ML-DFT-HSE06 gives a (111)-oriented AgZn2GaO4 surface (space group C2/c) (from the bulk band edges) an ionization potential of 5.9 eV.

ML-DFT-HSE06 predicts that the (10-3) surface of CuRhSe2 (space group P21/m) (from the bulk band edges) has an ionization potential of 5.7 eV.